Rough figures, taken from calculations and perturbed at random

baddeleyite (ZrO2), complex of Nb in place of one Zr atom and an O vacancy / approximate HSE06 / pair binding energy at total charge -3 0.63 eV
Al2O3 (R-3c), Co migration by the interstitial mechanism, corundum, charge +3 / approximate r2SCAN (remark: At the highest saddle the closed shell isn't the lowest electronic state; If the spin changes on the way, to 4 unpaired electrons, the barrier in r2SCAN in the smaller cell could be as low as 4.15 eV; If the spin changes on the way, to 2 unpaired electrons, the barrier in r2SCAN could be as low as 3.87 eV; If the spin changes on the way, to 2 unpaired electrons, the barrier in HSE06 could be as low as 3.60 eV) / migration barrier (along [0 0 1]) 4.96 eV
wurtzite AlN (P63mc), single N vacancy and substitutional O on the N site on neighbouring sites / approximate HSE06 / binding energy (positive if they attract) (Fermi level at the conduction band's bottom) 1.52 eV
hexagonal La2O3, Si_La substitution beside Hf at a La site / approximate HSE06 / binding energy (positive if they attract) (Hf_La(+1) + Si_La(+1) → Hf_La–Si_La(+2)) 0.31 eV
orthorhombic Si2N2O, nearest-neighbor pair of P at a Si site and B on the Si site / approximate HSE06 / ε(0/-2) − E_V 5.38 eV
wurtzite BeO, Li_Be-V_O pair / approximate HSE06 / E_B (neutral) 4.18 eV
tetragonal SrTiO3, V_O-V_Ti pair / approximate HSE06 (remark: sensitive to the host's soft mode; the perfect host can distort, which the reference lacks; the host may rearrange around v_O–v_Ti(+2); a lower state of v_O–v_Ti(+2) may be missing; the host may rearrange around v_O–v_Ti(+1)) / energy of the +2/+1 transition above the valence band top 0.53 eV
HfZrO4 (Pc), substitutional Sc on the Hf sublattice next to Si at a Hf site, an ordered alloy / approximate HSE06 / complex binding energy for total charge -1 -0.16 eV
Ga2O3 (C2/m), +1 state of Au_int, β-phase / approximate r2SCAN / migration barrier (along [0 1 0]) 0.89 eV
2H-MoS2 (P63/mmc), first-neighbour pair formed by interstitial H and a single Cl atom replacing S / approximate HSE06 / transition level for +2/0 relative to the VBM 0.42 eV
wurtzite ZnO (P63mc), Na on Zn's site next to Na on Zn's site / approximate HSE06 (remark: a level of Na_Zn may be missing) / binding energy (positive if they attract) (Na_Zn(-1) + Na_Zn(-1) + h⁺ → Na_Zn–Na_Zn(-1)) 0.37 eV
GeO2 (P42/mnm), S_O bound to a nearest-neighbour O vacancy with charge 0, rutile / approximate r2SCAN / energy barrier for diffusion (excluding formation) (in all three dimensions) 3.64 eV